Every entry in this file is a machine-learned estimate of what the listed functional would return, not a calculated or measured result. Some random noise has been added.

The ML-r2SCAN+rVV10 number for the interfacial work of separation of an interface holding C at 13.8 atoms per nm² between Sb(0001) and Re-ended rhenium diboride-type ReB2(0001) (remark: this method has passed no lab check, and failed one on pairs that react) is 0.8 J/m².
The predicted relaxed work of separation (impurity left on the energetically preferred surface) for Pt(111)/delafossite-type PtCoO2(01-12) with 1.9e14 atoms/cm² of Si between film and substrate (remark: not checked against measurements), using ML-r2SCAN, is 1.8 J/m².
Turning to Ni occupying one Ge site and substitutional S on the Ge site side by side in Ge (remark: all defects neutral), the ML-HSE06 pair binding energy amounts to 2.19 eV.
Based on ML-r2SCAN, the interface segregation energy (lowest-energy interface site minus semiconductor bulk site) for an extra Zn atom between lattice sites where Cd meets SiGe(110) (remark: an idealized interface) is estimated at -1.8 eV.
ML-HSE06 predicts the complex binding energy (sum of the two neutral formation energies minus that of the neutral pair) for Mg substituting for Ge paired with a substitutional Ru atom at nearest-neighbour distance in Ge (Fd-3m) to be 0.6 eV.
